Machine-learning estimates for known or invented materials:

Calculations on ordered SrTe0.2Se0.8 (#87) (temperature: 300 K) with ML-r²SCAN+rVV10 yield a median free path (heat carriers) of 32.3 nm. With ML-DFT (r2SCAN), we obtain for Pr2Sn2O7 (Fd-3m) (at 300 K) a median free path (heat carriers) of 107 nm. With ML-DFT (r2SCAN), we obtain for CuCdMnMgO4 (#12) (temperature: 300 K) a median free path (heat carriers) of 60 nm. Calculations on ClSc3O6 (#2) (temperature: 300 K) with ML-DFT (r2SCAN) yield a median free path (heat carriers) of 18.5 nm.